Estimates from a network trained on simulations for materials that may not exist.

orthorhombic In2AlSb3 [Cmc2_1, no. 36] by ML-r2SCAN -> electronic contribution to the dielectric constant from r2SCAN 12.6
CeCrS3 [Pnma] by ML-r2SCANh -> ε_inf 8.9
orthorhombic CaBiF5 [Pnma, no. 62] by ML-r2SCAN -> ε_inf 2.68
rhombohedral AlGa2Co6Bi3O18 [R3, no. 146] by ML-r2SCAN+U and HSE06 -> ε_inf 5.69
orthorhombic AlCrF5 [Immm, no. 71] by ML-HSE06 -> ε_inf 2.03
KRbCoCl4 [P-1] by ML-r2SCAN+U+rVV10 and HSE06 -> ε_inf 2.50
rhombohedral HoSc3C3 [R3c, no. 161] by ML-HSEsol -> ε_inf 13.5
triclinic CaSc2HfO6 [P1, no. 1] by ML-r2SCAN -> ε_inf 4.10
hexagonal CsSc(SeO3)2 [P6_3mc, no. 186] by ML-r2SCAN -> ε_inf 3.09
orthorhombic CsMnF3 [Cmce, no. 64] by ML-r2SCAN+U and HSE06 -> ε_inf 2.36
Li9UP4PbS18 [C2/c] by ML-HSE06 -> ε_inf 4.82
triclinic TlV(HSbO3)2 [P-1, no. 2] by ML-HSE06 -> ε_inf 4.20